Approximate values: calculated results with some random noise added.

System: Nb on Hf's site next to interstitial N in monoclinic HfO2 (P21/c) (remark: Nb_Hf–N_i can rearrange into a lower defect; N_i(-3) can rearrange into a lower defect; the host may rearrange around N_i(-3); N_i can rearrange into a lower defect); functional: approximate PBE0; binding energy for (Nb_Hf–N_i) (q = -4) formed from Nb_Hf (q = -1) + N_i (q = -3) (isolated defects minus complex): about -0.17 eV.
In approximate HSE06 + SOC, the hole barrier from In0.125Al0.875N into Al0.5625Ga0.4375N associated with an Al0.875In0.125N/Ga0.4375Al0.5625N heterostructure on a (0001) AlN substrate (remark: this method failed a lab check: barrier for holes) is about -0.04 eV.
The value we adopt for the approximate r²SCAN binding energy for (N_O–Va_O) (q = -3) formed from N_O (q = -1) + Va_O (q = -2) (isolated defects minus complex) of a complex of a vacant oxygen site and oxygen-site nitrogen in hexagonal La2O3 (#164) (remark: a level of N_O–v_O may be missing) is about -0.07 eV.
In the case of Au on Si's site next to Sn on Si's site in diamond cubic Si (Fd-3m), the binding energy for neutral pair from neutral constituents (isolated defects minus complex) from approximate HSE06 is -0.07 eV.
Note that the approximate HSE06 binding energy for neutral pair from neutral constituents (isolated defects minus complex) for a complex of arsenic-site nitrogen and arsenic-site nitrogen in ZB GaAs is -0.9 eV.
For the binding energy for (C_O–C_O) (q = +2) formed from C_O (q = 0) + C_O (q = +2) (isolated defects minus complex) of a complex of oxygen-site carbon and oxygen-site carbon in alpha-Al2O3 (remark: a level of C_O–C_O may be missing), approximate r²SCAN yields 5.8 eV.
The table lists the approximate HSE06 binding energy for neutral pair from neutral constituents (isolated defects minus complex) for Si on Hf's site next to W on Hf's site in HfZrO4 (Pc, an ordered alloy) as -0.11 eV.
As for a complex of a vacant phosphorus site and phosphorus-site nitrogen in zinc blende GaP (remark: N_P–v_P can rearrange into a lower defect), the metastable (+2/+3) CTL above the VBM with approximate HSE06 comes out at about 0.43 eV.
The approximate r²SCAN prediction for the highest transition-state energy among solute hops of diffusion of molybdenum-site magnesium via molybdenum vacancies in bcc Mo is 1.11 eV.
Estimated unrelaxed Wad for a-HfO2 with a W3Ba metal gate (remark: a learned potential made the glass) (approximate r²SCAN): 2.21 J/m^2.
Next is MgF2 (110) covered by Ni5Ge3 (100) (remark: this method failed a lab check: a barrier's change between two metals on one substrate), where approximate r2SCAN+rVV10 with HSE06 band edges puts the p-type Schottky barrier at about 7.51 eV.
Approximate r2SCAN+rVV10 with HSE06 band edges predicts the p-type Schottky barrier for Ca3SnO (110) covered by Nb3Al2C (110) (remark: this method failed a lab check: a barrier's change between two metals on one substrate) to be -0.2 eV.
For a complex of hafnium-site tin and oxygen-site carbon in monoclinic HfO2, the approximate HSE06 metastable (0/+1) CTL below the CBM is about 2.18 eV.
